crystal, symmetry, method, lowest plasma frequency [eV]
hexagonal NiSi (nickel monosilicide), P63/mmc, ML-DFT-r2SCAN, 6.3
orthorhombic Al12 Ca12 Cu4 Sn7, Pmmn, ML-DFT-r2SCAN, 0.9
Co3PdIn4, I4/mmm, ML-DFT-r2SCAN, 3.7
tetragonal Fe1 La1 Ni2 Sn1, P4/nmm, ML-DFT-r2SCAN, 1.8
hexagonal Lu6 Ni1 Sb2, P-62m, ML-r2SCAN+rVV10, 1.6
Ba3Al2Sc4, C2/m, ML-DFT-r2SCAN, 1.0
monoclinic C1 Ge8 In6 La4 Ti6, Pm, ML-DFT-r2SCAN, 1.2
triclinic Cu7 Ir3 K1 Ni3 S16, P1, ML-DFT-r2SCAN, 0.6
LuGa2Al, Cmcm, ML-DFT-r2SCAN, 4.4
Pt4CuZn, P-3m1, ML-DFT-r2SCAN, 4.8
tetragonal As2 La1 Mn1 Sb2 Sc2, P4/mmm, ML-DFT-r2SCAN, 1.2
orthorhombic Cd1 Co2 Gd2, Immm, ML-DFT-r2SCAN, 2.6
orthorhombic Al2 Pd5 Zn1, Immm, ML-DFT-r2SCAN, 4.6
MgZrV4Ni18Sb3, Pmm2, ML-DFT-r2SCAN, 1.0
tetragonal Ir2 Mg12 O6 Zn3, P4, ML-r2SCAN+rVV10, 1.2
Ti4InPt11, P4mm, ML-DFT-r2SCAN, 1.8